Machine-learning estimates, not calculations

1. Ge-I, vacancy of Ge next to interstitial K: ML-predicted HSE06 reaction energy gain for v_Ge(-1) + K_i(+1) → v_Ge–K_i(0) 0.93 eV
2. In0.5Ga0.5As, with In and Ga in alternate (001) planes (the real alloy is mostly random), Sr at an In site next to Zn in place of one Ga atom: surrogate HSE06 energy released by the reaction Sr_In(-1) + Zn_Ga(-1) → Sr_In–Zn_Ga(-2) -0.33 eV
3. rock-salt MgO, substitutional Cl on the O sublattice paired with Ge on the Mg site: surrogate HSE06 binding energy (positive if they attract) (Cl_O(+1) + Ge_Mg(-1) → Cl_O–Ge_Mg(0)) 1.02 eV
4. rutile GeO2, Mg_Ge-Nb_Ge pair: estimated HSE06 (remark: shallow levels aren't counted) location of ε(+1/0) above the valence band edge 0.45 eV
5. monoclinic HfO2, F on O's site next to P on Hf's site: ML-predicted HSE06 (remark: shallow levels aren't counted) ε(+2/0) above the valence band maximum 3.87 eV
6. cubic GaSb, Fe_Ga-Si_Sb pair: surrogate HSE06 complex binding energy for total charge -1 -0.11 eV
7. C in Fd-3m, complex of substitutional O on the C site and an interstitial Li atom at nearest-neighbour separation: ML-estimated HSE06 (remark: shallow levels aren't counted) +1/0 level below the conduction band minimum 3.17 eV
8. β-Ga2O3, Zr on Ga's site next to interstitial Li: ML-HSE06 binding energy (positive if they attract) (between neutral defects) -0.39 eV
9. sapphire (Al2O3), Ag_Al-I_O pair: estimated HSE06 reaction energy gain for Ag_Al(-2) + I_O(+1) → Ag_Al–I_O(-1) 1.7 eV
10. tetragonal SrTiO3, Ag on Ti's site next to Mg on Ti's site: ML-estimated HSE06 (remark: shallow levels aren't counted) charge transition level (-3/-5) below the conduction band minimum 1.89 eV
11. 4H-SiC in P63mc, single Cu interstitial with substitutional Ge on the Si site as its nearest neighbour: estimated HSE06 binding energy (positive if they attract) (Ge_Si(0) + Cu_i(+1) → Ge_Si–Cu_i(+1)) 0.09 eV
12. bixbyite In2O3 in Ia-3, Mo_In-Ti_In complex: ML-predicted HSE06 Fermi-level-dependent binding energy at the host's own trapped hole's level -0.76 eV
13. BN in F-43m, F on N's site next to Ga on B's site: surrogate HSE06 binding energy, neutral complex from neutral partners 1.71 eV
14. wurtzite GaN in P63mc, C occupying one Ga site immediately neighbouring Lu occupying one Ga site: estimated HSE06 (remark: shallow levels aren't counted) location of ε(+1/0) above the valence band edge 3.04 eV
15. HfZrO4 in Pc, vacancy on the Hf sublattice and Ge occupying one Zr site on neighbouring sites, an ordered alloy: ML-HSE06 (remark: shallow levels aren't counted) -4/-6 ionization level above the VBM 4.86 eV
16. fluorite CeO2, H interstitial directly beside a single Be interstitial: surrogate HSE06 binding energy (positive if they attract) (between neutral defects) 0.44 eV